Estimates for ideal, clean interfaces

Calculations on an Ir3Si(110) [I4/mcm]/SnS2(0001) [P-3m1] stack with ML-predicted r²SCAN+rVV10 (remark: this method failed a lab check: work of separation) yield a work of separation (WoS) of 1.9 J/m².
With ML-predicted r²SCAN+rVV10, we obtain for Ti(0001) on Ti-ended PbTiO3(100) (tetragonal perovskite structure) (remark: this method failed a lab check: a work of adhesion's change between two substrates) an interfacial cleavage energy of 3.56 J/m².
Calculations on an Ac(110) [Fm-3m]/InP(110) [F-43m] stack with ML-predicted r²SCAN+rVV10 (remark: this method failed a lab check: work of separation) yield a work of separation (WoS) of 2.17 J/m².
Calculations on Fm-3m Co2MnGe(111) on F-43m BAs(111)B with ML-predicted r²SCAN+rVV10 (remark: this method failed a lab check: work of separation) yield a work of separation (WoS) of 3.29 J/m².
With ML-predicted r²SCAN+rVV10, we obtain for an InGaZnO4(11-20) [R3m]/Sm2O2Te(103) [I4/mmm] stack a work of separation (WoS) of 1.36 J/m².
Calculations on P63/mcm Sc5Ge3(10-10) on Pm-3m CoAl(100) with ML-predicted r²SCAN+rVV10 yield a work of separation (WoS) of 4.77 J/m².
With ML-predicted r²SCAN+rVV10, we obtain for a PtSe2(0001) [P-3m1]/LaOS(111) [Cmce] stack (remark: this method failed a lab check: work of separation) a work of separation (WoS) of 0.5 J/m².
With ML-predicted r²SCAN+rVV10, we obtain for a RhTe(10-10) [P63/mmc]/PdSe2(001) [Pbca] stack (remark: this method failed a lab check: work of separation) a work of separation (WoS) of 0.42 J/m².
With ML-predicted r²SCAN+rVV10, we obtain for an Au(110) [Fm-3m]/MgTe(11-20) [P63mc] stack (remark: this method failed a lab check: work of separation) a work of separation (WoS) of 1.07 J/m².
With ML-predicted r²SCAN+rVV10, we obtain for a Ti2N(110) [P42/mnm]/CdS(10-10) [P63mc] stack (remark: this method failed a lab check: work of separation) a work of separation (WoS) of 3.03 J/m².
With ML-predicted r²SCAN+rVV10, we obtain for a Ca3SnO(100) [Pm-3m]/ZnAl2S4(100) [Fd-3m] stack a work of separation (WoS) of 1.24 J/m².
With ML-predicted r²SCAN+rVV10, we obtain for I41/amd Sn(100) on I4/mmm Pt2Si(100) a work of separation (WoS) of 1.96 J/m².
Calculations on an YRh2(110) [Fd-3m]/Ni3N(10-11) [P6322] stack with ML-predicted r²SCAN+rVV10 yield a work of separation (WoS) of 3.77 J/m².
With ML-predicted r²SCAN+rVV10, we obtain for a LaGa2(0001) [P6/mmm]/Os(10-10) [P63/mmc] stack a work of separation (WoS) of 3.62 J/m².
With ML-predicted r²SCAN+rVV10, we obtain for P6/mmm MgB2(10-10) on P-3m1 TiSe2(0001) a work of separation (WoS) of 1.45 J/m².
With ML-predicted r²SCAN+rVV10, we obtain for a Co(100) [Fm-3m]/ZrO2(110) [Fm-3m] stack (remark: this method failed a lab check: work of separation) a work of separation (WoS) of 1.68 J/m².
With ML-predicted r²SCAN+rVV10, we obtain for a ScPd3(100) [Pm-3m]/K2PtS2(011) [Immm] stack (remark: this method failed a lab check: work of separation) a work of separation (WoS) of 1.13 J/m².
Calculations on a CaCl2(100) [Pnnm]/MgO(100) [Fm-3m] stack with ML-predicted r²SCAN+rVV10 yield a work of separation (WoS) of 0.21 J/m².
Calculations on a W(111) [Im-3m]/BaMg2As2(0001) [P-3m1] stack with ML-predicted r²SCAN+rVV10 (remark: this method failed a lab check: work of separation) yield a work of separation (WoS) of 2.82 J/m².
Calculations on an YMg(110) [Pm-3m]/LaGa2(0001) [P6/mmm] stack with ML-predicted r²SCAN+rVV10 yield a work of separation (WoS) of 2.58 J/m².
With ML-predicted r²SCAN+rVV10, we obtain for Cu(111)/W2C(111) (remark: this method has passed no lab check, and failed one on pairs that react) an interfacial cleavage energy of 3.15 J/m².
Calculations on Pnma NiGe(101) on Cmc21 Ag5SbS4(010) with ML-predicted r²SCAN+rVV10 (remark: this method failed a lab check: work of separation) yield a work of separation (WoS) of 1.31 J/m².
Calculations on AgMg(110) on TiB(210) (FeB structure) with ML-predicted r²SCAN+rVV10 (remark: this method has passed no lab check, and failed one on pairs that react) yield an interfacial cleavage energy of 2.37 J/m².
With ML-predicted r²SCAN+rVV10, we obtain for a Dy(0001) [P63/mmc]/GaGeTe(0001) [R-3m] stack (remark: this method failed a lab check: work of separation) a work of separation (WoS) of 1.51 J/m².
Calculations on a NiB(111) [Cmcm]/CaPtO3(010) [Cmcm] stack with ML-predicted r²SCAN+rVV10 (remark: this method failed a lab check: work of separation) yield a work of separation (WoS) of 1.14 J/m².
Calculations on a MoTe2(001) [P21/m]/Ti2GaC(0001) [P63/mmc] stack with ML-predicted r²SCAN+rVV10 yield a work of separation (WoS) of 2.35 J/m².
With ML-predicted r²SCAN+rVV10, we obtain for an IrF3(01-12) [R-3c]/HfZrO4(001) [P-1] [baddeleyite (001)] stack a work of separation (WoS) of 2.58 J/m².
With ML-predicted r²SCAN+rVV10, we obtain for a LaCuO3(01-12) [R-3c]/Al(111) [Fm-3m] stack a work of separation (WoS) of 6.9 J/m².
Calculations on a Ni2In3(01-11) [P-3m1]/Th(110) [Fm-3m] stack with ML-predicted r²SCAN+rVV10 yield a work of separation (WoS) of 2.49 J/m².
With ML-predicted r²SCAN+rVV10, we obtain for a MoO2(100) [P21/c]/Pd2Si(11-21) [P-62m] stack a work of separation (WoS) of 1.67 J/m².
Calculations on a MgPd(100) [Pm-3m]/InAs(100) [F-43m] stack with ML-predicted r²SCAN+rVV10 (remark: this method failed a lab check: work of separation) yield a work of separation (WoS) of 2.5 J/m².
Calculations on a Ni3Sn4(001) [C2/m]/Ge4As2Te7(0001) [R-3m] stack with ML-predicted r²SCAN+rVV10 (remark: this method failed a lab check: work of separation) yield a work of separation (WoS) of 0.83 J/m².